To the reader: each result here is what a machine-learned model estimates the named functional would give, not a calculation or measurement. Some random noise has been added.

Here the capture energy (drop in energy on adding one neutral interstitial to the neutral cluster) for one F atom in an interstitial position bound to the dopant-decorated vacancy S4V in silicon is given by estimated HSE06 as about 1.4 eV.
The predicted segregation energy (dopant energy at the best interface site minus that inside the semiconductor) for a single Mn interstitial where Sr5Ge3 meets Si(110) (remark: an idealized interface), using estimated r2SCAN, is about -1.5 eV.
Based on estimated r2SCAN, the segregation energy (final minus initial energy as the dopant leaves the semiconductor interior for the best interface site) for S substituting for Si at an interface site in the CoSi2/SiGe(001) stack (remark: an idealized interface) is estimated at about -2.48 eV.
Evaluating the segregation energy (best interface site versus semiconductor bulk, negative values favour pile-up) for Se substituting for Si located at the Si(001)/amorphous TiO2 boundary (remark: an idealized interface; a learned potential made the glass) with estimated r2SCAN gives -0.66 eV.
For a system consisting of an interstitial Al atom at the Mo3Ge (A15)/Ge(110) interface (remark: an idealized interface), the estimated r2SCAN segregation energy per atom (most stable interface position minus a position inside the semiconductor) is -3.4 eV.
For a system consisting of a layer of Co(0001) on a substrate of tetragonal zirconia-type ZrO2(101) with a sheet density of 4.4e14 F atoms per cm² sandwiched between them (remark: not checked against measurements), the estimated r2SCAN work of separation is 1.3 J/m².
As for the AlZnV cluster in silicon (remark: all defects neutral), the total cluster binding energy with estimated HSE06 comes out at 3.3 eV.
The estimated HSE06 defect-defect binding energy for N on the Si sublattice next to a single Ru interstitial in Si (remark: all defects neutral) is about 1.57 eV.
The predicted work of adhesion (energy per area to part the interface into relaxed surfaces, leaving the impurity where the energy is lower) for C-ended WC(0001) (tungsten carbide structure) coated with Pd(001), with a sheet density of 4.6e14 Cl atoms per cm² at the boundary (remark: not checked against measurements), using estimated r2SCAN, is about 1.98 J/m².
In the estimated HSE06 description of Mo substituting for Ti as a nearest neighbour of a vacant Ti site in tetragonal SrTiO3 (remark: all defects neutral), the pairwise binding energy is about 2.58 eV.
